Surrogate-model predictions

With ML-estimated r2SCAN+rVV10, we obtain for ScS(100) on a Tl(101̄0) substrate a work of separation of 0.62 J/m².
Calculations on TaSi₂(0001) on an AlF₃(0001) substrate with ML-estimated r2SCAN+rVV10 (remark: this method failed a lab check: work of separation) yield a work of separation of 0.86 J/m².
Calculations on ThRh₃(110) on a Hf₃Al₃C₅(0001) substrate with ML-estimated r2SCAN+rVV10 yield a work of separation of 4.49 J/m².
With ML-estimated r2SCAN+rVV10, we obtain for LaSn₃(110) on an AlInAs₂(100) [zincblende (110)] substrate (remark: this method failed a lab check: work of separation) a work of separation of 1 J/m².
Calculations on I-42d AgGaSe2(101) on I4/mmm Sr4As2O(110) with ML-estimated r2SCAN+rVV10 yield a work of separation of 1.04 J/m².
Calculations on TaS₃(101̄) on a Ho₂O₂Se(0001) substrate with ML-estimated r2SCAN+rVV10 (remark: this method failed a lab check: work of separation) yield a work of separation of 0.36 J/m².
With ML-estimated r2SCAN+rVV10, we obtain for MgAu(100) on a LaPt₂(110) substrate a work of separation of 2.64 J/m².
With ML-estimated r2SCAN+rVV10, we obtain for Pd₃S(111) on a BaSiO₃(001) substrate (remark: this method failed a lab check: work of separation) a work of separation of 0.89 J/m².